Estimated by a model fitted to DFT

estimated r²SCAN+rVV10 predicts that R-3m CaCN2(11-20) on Fddd InOF(011) has a W_sep of 1.25 J/m2.
estimated r²SCAN+rVV10 predicts that zirconium (0001) deposited on ditungsten carbide (111) (remark: this method has passed no lab check, and failed one on pairs that react) has a W_sep of 4.35 J/m2.
estimated r²SCAN+rVV10 predicts that a film of calcium sulfide (100) on Ba2OTe (001) has a W_sep of 0.34 J/m2.
estimated r²SCAN+rVV10 gives Fm-3m LaSb(100) on I4/mcm Nb5Si3(100) a W_sep of 2.12 J/m2.
estimated r²SCAN+rVV10 predicts that a film of molybdenum monoboride (001) on Ta4N5 (001) has a W_sep of 3.78 J/m2.
estimated r²SCAN+rVV10 predicts that a film of aluminum phosphide (110) on lead iodide (0001) has a W_sep of 0.2 J/m2.
estimated r²SCAN+rVV10 predicts that a film of manganese aluminum (201) on lanthanum oxyorthosilicate (100) (remark: this method failed a lab check: work of separation) has a W_sep of 1.31 J/m2.
estimated r²SCAN+rVV10 gives strontium (001) deposited on lanthanum indate (001) (remark: this method failed a lab check: a work of adhesion's change between two substrates) a W_sep of 1.82 J/m2.
estimated r²SCAN+rVV10 predicts that a film of Cu3Al (001) on RbDyS2 (10-11) (remark: this method failed a lab check: work of separation) has a W_sep of 0.87 J/m2.
estimated r²SCAN+rVV10 predicts that a film of palladium silicide (10-10) on zinc germanium nitride (100) (remark: this method failed a lab check: work of separation) has a W_sep of 2.51 J/m2.
estimated r²SCAN+rVV10 predicts that R-3c PrAlO3(11-20) on P-4m2 InGaSb2(100) [zincblende (110)] has a W_sep of 0.82 J/m2.
estimated r²SCAN+rVV10 predicts that a film of palladium diselenide (001) on tin monoxide (001) has a W_sep of 0.35 J/m2.
estimated r²SCAN+rVV10 predicts that a film of copper germanide (100) on tantalum monoboride (010) has a W_sep of 3.91 J/m2.
estimated r²SCAN+rVV10 gives I4/mmm NbPd3(101) on I4/mcm Mo5Si3(101) a W_sep of 4.73 J/m2.
estimated r²SCAN+rVV10 predicts that a film of Hf3AlN (001) on Ag5SbS4 (110) (remark: this method failed a lab check: work of separation) has a W_sep of 2.45 J/m2.
estimated r²SCAN+rVV10 predicts that a film of silver (110) on V8N (110) has a W_sep of 3.47 J/m2.
estimated r²SCAN+rVV10 predicts that a film of neodymium (0001) on actinium oxide (0001) (remark: this method failed a lab check: work of separation) has a W_sep of 1.29 J/m2.
estimated r²SCAN+rVV10 predicts that a film of zinc (0001) on beryllium oxide (11-20) (remark: this method failed a lab check: work of separation) has a W_sep of 0.39 J/m2.
estimated r²SCAN+rVV10 gives a film of Cu2MgSiSe4 (010) on bismuth triiodide (0001) a W_sep of 0.2 J/m2.
estimated r²SCAN+rVV10 gives I4/m Ti5Se4(100) on P6/mmm YB2(11-20) a W_sep of 1.19 J/m2.
estimated r²SCAN+rVV10 predicts that a film of radium (110) on aluminum (110) has a W_sep of 1.26 J/m2.
estimated r²SCAN+rVV10 predicts that barium (110) deposited on polar orthorhombic hafnia-structured hafnium oxide (110) (remark: this method failed a lab check: a work of adhesion's change between two substrates) has a W_sep of 1.15 J/m2.
estimated r²SCAN+rVV10 predicts that I4/mmm Ba2ZrS4(001) on P-3m1 Hf2N2S(01-11) has a W_sep of 0.64 J/m2.
estimated r²SCAN+rVV10 predicts that P4/mmm FePt(100) on Pnma NiSi(111) has a W_sep of 4.51 J/m2.
estimated r²SCAN+rVV10 gives a film of trinickel phosphide (110) on rhodium (110) a W_sep of 3.53 J/m2.
estimated r²SCAN+rVV10 gives a film of YNi2 (100) on boron phosphide (110) (remark: this method failed a lab check: work of separation) a W_sep of 2.78 J/m2.
estimated r²SCAN+rVV10 gives a film of TbHg (100) on RbErS2 (10-14) (remark: this method failed a lab check: work of separation) a W_sep of 1.63 J/m2.
estimated r²SCAN+rVV10 gives a film of YPd3 (111) on discandium carbide (0001) a W_sep of 3.12 J/m2.
estimated r²SCAN+rVV10 gives a film of zirconium dodecaboride (100) on LaRu2 (100) a W_sep of 3.94 J/m2.
estimated r²SCAN+rVV10 predicts that Cu(001) on Si2N2O(110) (sinoite structure) (remark: this method failed its lab check) has a W_sep of 1.71 J/m2.
estimated r²SCAN+rVV10 predicts that a film of TiGa3 (112) on β-Co (110) has a W_sep of 4.1 J/m2.
estimated r²SCAN+rVV10 predicts that a film of TiIr3 (110) on NbIr (101) has a W_sep of 4.99 J/m2.